Machine-learning estimates, not calculations

Formula, Symmetry, Case, Functional, Result
β-Ga2O3, -, Be on Ga's site next to La on Ga's site, estimated HSE06, binding energy (Fermi level at mid-gap) 0.4 eV
bulk 2H-WS2, -, Mg-on-W substitution as a nearest neighbour of the F_i defect, ML-HSE06, binding energy (positive if they attract) (Mg_W(-3) + F_i(-1) → Mg_W–F_i(-4)) -1.01 eV
monoclinic ZrO2, -, first-neighbour pair formed by Ta occupying one Zr site and one C atom in place of a host Zr atom, estimated HSE06, "complex binding energy, C_Zr(-3) + Ta_Zr(0) → C_Zr–Ta_Zr(-3) 1.05 eV"
diamond, -, nearest-neighbor pair of an O atom at an interstitial site and a Be atom occupying a C site, surrogate HSE06, binding energy (positive if they attract) (Be_C(0) + O_i(0) → Be_C–O_i(0)) 3.89 eV
quartz-type GeO2, -, Li interstitial and a single S atom replacing O side by side, ML-predicted HSE06, equilibrium binding energy at the host's own trapped hole's level -1.14 eV
zinc-blende GaSb, F-43m, Ca on Ga's site next to Ti on Ga's site, estimated HSE06, binding energy of the complex formed via Ca_Ga(-1) + Ti_Ga(+1) → Ca_Ga–Ti_Ga(0) 0.28 eV
monoclinic HfO2, P21/c, interstitial Ni adjacent to one Sc atom in place of a host Hf atom, surrogate HSE06, binding energy of the pair in charge state 0 0.57 eV
zinc-blende GaP, -, nearest-neighbour configuration of Zr substituting for Ga and a single Ni interstitial, ML-estimated HSE06, binding energy at E_F = the valence band's top -0.27 eV